These calculated values have been blurred a little, so none is exact.

With exchange and correlation described by approximate DFT-HSE06, the pairing energy for E$_{F}$ = E$_{v}$ + E$_{g}$/2 (positive means attraction) for the Al-B pair (Al$_{\mathrm{Si}}$–B$_{\mathrm{Si}}$) in sinoite (disilicon dinitride oxide) is -0.1 eV.
For the S-Si pair (S$_{\mathrm{O}}$–Si$_{\mathrm{Hf}}$) in monoclinic hafnium(IV) oxide (remark: S_O–Si_Hf(+4) has rearranged away from the named sites; a level of S_O–Si_Hf may be missing), the approximate PBE0 pairing energy for S$_{\mathrm{O}}$ (q = +4) + Si$_{\mathrm{Hf}}$ (q = 0) → (S$_{\mathrm{O}}$–Si$_{\mathrm{Hf}}$) (q = +4) (positive means attraction) is about 3.52 eV.
Turning to the Mg-F pair (Mg$_{\mathrm{Ga}}$–F$_{\mathrm{i}}$) in hexagonal gallium mononitride (remark: Mg_Ga–F_i can rearrange into a lower defect; F_i can rearrange into a lower defect), the approximate DFT-r2SCAN pairing energy for Mg$_{\mathrm{Ga}}$ (q = -1) + F$_{\mathrm{i}}$ (q = -1) → (Mg$_{\mathrm{Ga}}$–F$_{\mathrm{i}}$) (q = -2) (positive means attraction) amounts to 0.24 eV.
For the N-Si pair (N$_{\mathrm{O}}$–Si$_{\mathrm{Hf}}$) in monoclinic hafnium(IV) oxide (P2$_{1}$/c) (remark: the host may rearrange around N_O(+3)), the pairing energy for N$_{\mathrm{O}}$ (q = +3) + Si$_{\mathrm{Hf}}$ (q = 0) → (N$_{\mathrm{O}}$–Si$_{\mathrm{Hf}}$) (q = +3) (positive means attraction) at the approximate DFT-HSE06 level of theory is about 2.76 eV.
The short answer is that the approximate DFT-HSE06 pairing energy for E$_{F}$ = E$_{v}$ + E$_{g}$/2 (positive means attraction) for the Cd-O pair (Cd$_{\mathrm{Ga}}$–O$_{\mathrm{N}}$) in wurtzite gallium mononitride (P6$_{3}$mc) is 1.10 eV.
